# Predictions of a model fitted to DFT for possibly hypothetical materials

When amorphous Al44Ca30Zr22La4 oxynitride with 46% N is calculated with ML-r²SCAN+rVV10 (remark: a learned potential made the glass), the mass density is 3.8 g/cm³.

When amorphous Ga51Sb46Zn3 oxide is calculated with ML-r²SCAN+rVV10 (remark: a learned potential made the glass), the mass density is 5.6 g/cm³.

When amorphous HfO$_2$-WO$_3$ (molar ratio 64:36) is calculated with ML-r²SCAN+rVV10 (remark: a learned potential made the glass), the mass density is 7.6 g/cm³.

We ran ML-r²SCAN+rVV10 on amorphous La$_2$O$_3$-Ta$_2$O$_5$-TiO$_2$ (molar ratio 52.7:29.1:18.2) (remark: a learned potential made the glass) and found that its mass density is 6.8 g/cm³.

When amorphous Li50B31Sb19 oxide is calculated with ML-r²SCAN+rVV10 (remark: a learned potential made the glass), the mass density is 3.4 g/cm³.

We ran ML-r2SCAN on Co$_{83}$Hf$_{10}$B$_7$ glass (remark: a learned potential made the glass) and found that its mass density is 9.8 g/cm³.

We ran ML-r2SCAN on Fe$_{71}$P$_{18}$Nb$_{11}$ glass (remark: a learned potential made the glass) and found that its mass density is 7.3 g/cm³.

When amorphous Mo54Se46 is calculated with ML-r²SCAN+rVV10 (remark: a learned potential made the glass), the mass density is 7.1 g/cm³.